compound, space group, case, method, remark, result
beta-Al2Ca3N4, -, -, ML-DFT-r2SCAN, -, bulk modulus −V(∂P/∂V) 120 GPa
CaKH3, P-1, -, ML-DFT-r2SCAN, -, single-crystal elastic constant C44 13.0 GPa
In2CaP2, P63/mmc, -, ML-DFT-r2SCAN, -, F_vib(1000 K) -385 meV/atom
Ag5B3, I4/mcm, -, ML-DFT-r2SCAN, -, crystal density 8.66 g/cm^3
tetragonal TiAl(101) covered by trigonal TiSe2(0001), -, -, ML-r2SCAN+rVV10, -, smallest cross-interface atomic separation 2.51 Å
ZnSnGeP5, P-1, -, ML-DFT-r2SCAN, -, "minimum principal-axis bare plasma energy ħω_p,min 1.75 eV"
RuAsP, P2/m, at 300 K, ML-DFT-r2SCAN, -, median group speed of heat-conducting phonon modes 3.55 km/s
Co2Ga3, P4/nbm, -, ML-DFT-r2SCAN, -, λ at the reflectance dip 466 nm
PaOCl3, C2/m, for T = 300 K, ML-r2SCAN+rVV10, -, lattice thermal diffusivity 1.08 mm²/s
Ga3Pt5Ba, Cmcm, -, ML-DFT-r2SCAN, -, interband ε2 at 3 eV 11.5
Al2CaO4, P21/m, "Cl substituting for O, optimal growth conditions for forming the defect", ML-r2SCAN with HSE06 band edges, further charges may be stable, charge-state +1 formation energy (EF at the VB maximum) -1.35 eV
NbHfBe2As4, P2/m, -, ML-DFT-r2SCAN, -, single-crystal elastic constant C66 62.2 GPa
WCr2Se5, P-3, -, ML-r2SCAN+rVV10, -, DOS at the Fermi level 0.156 per eV per atom
PtRu2In2La11Ca2, F-43m, -, ML-DFT-r2SCAN, -, C_abs/V of a small sphere in water (400–700 nm) 19.4 μm²/μm³
Ga3Cu3SbTe4Se5, P-1, -, ML-r2SCAN shifted to the HSE06 gap, -, refractive index extrapolated to infinite wavelength 3.56
Cr4FeCuSe4O4, F-43m, -, ML-DFT-r2SCAN, -, F_vib(1000 K) -291 meV/atom